Surrogate-model predictions

| Crystal | System | Theory | Pair binding energy (Li_Hf′′′ + Kᵢ• -> (Li_Hf-Kᵢ)′′, isolated defects minus complex) [eV] |
|---|---|---|---|
| baddeleyite-type HfO₂ | K–Li complex (Kᵢ–Li_Hf) | surrogate HSE | 1.98 |